Surrogate-model predictions

- diamond cubic Si (No. 227), nitrogen interstitial defect complexed with a substitutional indium dopant: estimated HSE06 (remark: shallow levels aren't counted) acceptor ionization energy (−/0) 1.12 eV
- HfO2 (Pca21), vacancy of Hf next to interstitial O: surrogate HSE06 (remark: shallow levels aren't counted) (0/2+) level relative to the valence band maximum 1.09 eV
- α-quartz SiO2 (P3221), Sn on Si's site next to a vacancy of Si: surrogate HSE06 (remark: shallow levels aren't counted) (0/+) level relative to the valence band maximum 1.02 eV
- 3C-SiC, oxygen interstitial defect complexed with substitutional indium on the silicon site: ML-HSE06 (remark: shallow levels aren't counted) (0/+) level relative to the valence band maximum 0.28 eV
- cubic Y₂O₃, substitutional zinc on the yttrium site complexed with substitutional hafnium on the yttrium site: estimated HSE06 (remark: shallow levels aren't counted) (0/+) level relative to the valence band maximum 0.84 eV
- zincite (ZnO), fluorine interstitial defect complexed with substitutional cadmium on the zinc site: estimated HSE06 (remark: shallow levels aren't counted) (0/+) level relative to the valence band maximum 0.27 eV
- rock salt MgO, hydrogen interstitial defect complexed with substitutional iodine on the oxygen site: ML-HSE06 (remark: shallow levels aren't counted) (2+/3+) level relative to the valence band maximum 0.01 eV
- sapphire (Al₂O₃), substitutional sulfur on the oxygen site complexed with substitutional sodium on the aluminum site: surrogate HSE06 (remark: shallow levels aren't counted) acceptor ionization energy (−/0) 2.75 eV
- bixbyite In2O3 (Ia-3), Mo on In's site next to Mo on In's site: estimated HSE06 (remark: shallow levels aren't counted) (4+/5+) level relative to the valence band maximum 0.84 eV